Estimated by a model fitted to DFT

{"compound": "film of cubic YPt3 (110) on hexagonal InN (11-20)", "method": "ML-predicted r2SCAN+rVV10", "remark": "this method failed a lab check: work of separation", "W_sep [J m-2]": 2.52}
{"compound": "Ir (001) on a V-terminated SrVO3 (001) (cubic perovskite type) substrate", "method": "ML-predicted r2SCAN+rVV10", "remark": "this method has passed no lab check, and failed one on pairs that react", "W_sep [J m-2]": 2.18}
{"compound": "P6322 Ni3N(11-21) on P42/nmc HfO2(100)", "method": "ML-predicted r2SCAN+rVV10", "remark": "this method failed a lab check: work of separation", "W_sep [J m-2]": 1.58}
{"compound": "film of orthorhombic AlInN2 (110) [wurtzite (10-10)] on rhombohedral MoS2 (0001)", "method": "ML-predicted r2SCAN+rVV10", "W_sep [J m-2]": 0.66}
{"compound": "CuZn (110) on a ThO2 (111) (fluorite type) substrate", "method": "ML-predicted r2SCAN+rVV10", "remark": "this method failed a lab check: a work of adhesion's change between two substrates", "W_sep [J m-2]": 0.76}
{"compound": "film of cubic PrHg (110) on cubic Ni (111)", "method": "ML-predicted r2SCAN+rVV10", "W_sep [J m-2]": 3.08}
{"compound": "I-43d Y2C3(110) on P4/mbm V3B2(110)", "method": "ML-predicted r2SCAN+rVV10", "W_sep [J m-2]": 3.4}
{"compound": "film of orthorhombic TiSi (001) on cubic TmIn3 (111)", "method": "ML-predicted r2SCAN+rVV10", "W_sep [J m-2]": 2.04}
{"compound": "film of tetragonal TiH2 (112) on hexagonal Mo2GaC (0001)", "method": "ML-predicted r2SCAN+rVV10", "W_sep [J m-2]": 3.43}
{"compound": "film of rhombohedral KPrS2 (10-14) on cubic InAs (110)", "method": "ML-predicted r2SCAN+rVV10", "W_sep [J m-2]": 0.53}
{"compound": "film of cubic HfN (100) on tetragonal Nb3B2 (110)", "method": "ML-predicted r2SCAN+rVV10", "W_sep [J m-2]": 3.49}
{"compound": "film of tetragonal FePt (100) on tetragonal ZnSnSb2 (110)", "method": "ML-predicted r2SCAN+rVV10", "remark": "this method failed a lab check: work of separation", "W_sep [J m-2]": 2.47}
{"compound": "film of rhombohedral Bi4Se3 (0001) on hexagonal Ta4AlC3 (0001)", "method": "ML-predicted r2SCAN+rVV10", "W_sep [J m-2]": 2.6}
{"compound": "film of cubic V (100) on orthorhombic Ba3GeO (010)", "method": "ML-predicted r2SCAN+rVV10", "remark": "this method failed a lab check: work of separation", "W_sep [J m-2]": 1.17}
{"compound": "film of trigonal CaMg2Sb2 (10-11) on monoclinic Nb2O5 (100)", "method": "ML-predicted r2SCAN+rVV10", "W_sep [J m-2]": 0.98}
{"compound": "film of cubic HoTl (110) on cubic Cu3Au (111)", "method": "ML-predicted r2SCAN+rVV10", "W_sep [J m-2]": 2.49}
{"compound": "film of hexagonal YSi2 (11-20) on cubic PbF2 (110)", "method": "ML-predicted r2SCAN+rVV10", "remark": "this method failed a lab check: work of separation", "W_sep [J m-2]": 0.71}
{"compound": "film of monoclinic ZrTe3 (10-1) on hexagonal NbN (10-11)", "method": "ML-predicted r2SCAN+rVV10", "W_sep [J m-2]": 2.41}
{"compound": "film of hexagonal Dy (10-10) on orthorhombic Ru2Si (100)", "method": "ML-predicted r2SCAN+rVV10", "W_sep [J m-2]": 4.31}
{"compound": "film of trigonal SnS2 (0001) on cubic Si (111)", "method": "ML-predicted r2SCAN+rVV10", "W_sep [J m-2]": 1.7}
{"compound": "P4/mmm MnPt(001) on Pmmn CuTe(001)", "method": "ML-predicted r2SCAN+rVV10", "W_sep [J m-2]": 1.73}
{"compound": "film of cubic HoRh (100) on tetragonal BaAl2Te4 (100)", "method": "ML-predicted r2SCAN+rVV10", "remark": "this method failed a lab check: work of separation", "W_sep [J m-2]": 1.81}
{"compound": "R-3m Pt3Te4(0001) on P63/mmc Ru(0001)", "method": "ML-predicted r2SCAN+rVV10", "W_sep [J m-2]": 2.2}
{"compound": "film of cubic Nb3Ge (100) on orthorhombic Nb2C (100)", "method": "ML-predicted r2SCAN+rVV10", "W_sep [J m-2]": 5.19}
{"compound": "film of TiSi2 (111) [Fddd] on tetragonal Zr5Te4 (110)", "method": "ML-predicted r2SCAN+rVV10", "W_sep [J m-2]": 1.18}
{"compound": "film of cubic ErMg (100) on cubic TiTc (111)", "method": "ML-predicted r2SCAN+rVV10", "W_sep [J m-2]": 3.6}
{"compound": "film of hexagonal WC (10-11) on W (111) [Im-3m]", "method": "ML-predicted r2SCAN+rVV10", "W_sep [J m-2]": 5.89}
{"compound": "film of cubic ScB12 (111) on cubic HfMo2 (111)", "method": "ML-predicted r2SCAN+rVV10", "W_sep [J m-2]": 7.94}
{"compound": "film of hexagonal NbSi2 (0001) on tetragonal MoO2 (101)", "method": "ML-predicted r2SCAN+rVV10", "W_sep [J m-2]": 2.67}
{"compound": "film of cubic LaBi (100) on tetragonal Zr2Ni (211)", "method": "ML-predicted r2SCAN+rVV10", "W_sep [J m-2]": 1.85}
{"compound": "film of cubic Bi2Ir2O7 (110) on cubic Lu2Sn2O7 (110)", "method": "ML-predicted r2SCAN+rVV10", "remark": "this method failed a lab check: work of separation", "W_sep [J m-2]": 2.68}
{"compound": "film of hexagonal PbI2 (0001) on rhombohedral MgAl2Se4 (0001)", "method": "ML-predicted r2SCAN+rVV10", "W_sep [J m-2]": 0.17}